Surrogate-model predictions

rutile SnO2, substitutional titanium on the tin sublattice next to a potassium atom at an interstitial site
functional: estimated HSE06
binding energy (positive if they attract) (Fermi level at mid-gap): 0.24 eV

rhombohedral LaAlO3, nearest-neighbor pair of substitutional Y on the La sublattice and a Mo atom occupying a La site
functional: surrogate HSE06
remark: shallow levels aren't counted
ε(+1/0) − E_V: 3.45 eV

tetragonal GeO2, first-neighbour pair formed by substitutional As on the O site and Ga substituting for Ge
functional: estimated HSE06
remark: shallow levels aren't counted
-1/-2 ionization level above the VBM: 2.88 eV

alpha-quartz SiO2 (P3221), complex of substitutional As on the Si site and Sr substituting for Si at nearest-neighbour separation
functional: estimated HSE06
remark: shallow levels aren't counted
-1/-3 thermodynamic level below the CBM: 1.61 eV

monoclinic HfO2 (P21/c), Ca on Hf's site next to Cu on Hf's site
functional: estimated HSE06
neutral binding energy: 1.14 eV

rock-salt MgO, Cl interstitial beside Ga replacing an O atom
functional: ML-estimated HSE06
remark: shallow levels aren't counted
+2/+1 thermodynamic level (from VBM): 2.79 eV

diamond cubic Si (Fd-3m), interstitial Na next to interstitial vanadium (V, which isn't a vacancy)
functional: estimated hybrid DFT (HSE06)
binding energy E<sub>b</sub> (E<sub>F</sub> at the VBM, energy cost of separating the pair): -0.5 eV

3C-SiC, Si vacancy next to an extra, interstitial F atom
functional: ML-HSE06
remark: shallow levels aren't counted
thermodynamic charge transition level (0/-1) from the valence band: 1.74 eV

zinc-blende BAs, 1NN complex of the Ni_i defect with interstitial Na
functional: ML-HSE06
pair binding energy for a Fermi level at the valence band's top: 0.13 eV

wurtzite ZnO (P63mc), C_O-Y_Zn pair
functional: surrogate HSE06
remark: shallow levels aren't counted
distance of the +2/+1 level below the conduction band: 1.97 eV

hexagonal GaN, F on N's site next to interstitial Mn
functional: surrogate HSE06
remark: shallow levels aren't counted
transition level below conduction band (+1/0): 0.69 eV

corundum (Al2O3), Zr_Al-N_i complex
functional: ML-HSE06
binding energy for Zr_Al(+1) + N_i(+1) → Zr_Al–N_i(+2): -0.01 eV